Learned estimates of DFT results for real and hypothetical materials

1. Mn6CoGe [R3m, rhombohedral], (11-20)-oriented surface: ML-r2SCAN meta-GGA electron work function 4.27 eV
2. HfZr2Au [P4/mmm], (100) surface: ML-r2SCAN meta-GGA electron work function 3.57 eV
3. Ti4NiB2 [I4/mmm], (112) surface: ML-r2SCAN meta-GGA electron work function 3.60 eV
4. MgHf2Dy6 [P6/mmm, hexagonal], (11-21)-oriented surface: ML-r2SCAN meta-GGA electron work function 3.29 eV